Machine-learning estimates, not calculations

| compound | case | method | remark | position of the +2/+1 level above the VBM [eV] |
|---|---|---|---|---|
| monoclinic HfO2 | Br_O-Cu_Hf pair | ML-HSE06 | shallow levels aren't counted | 0.96 |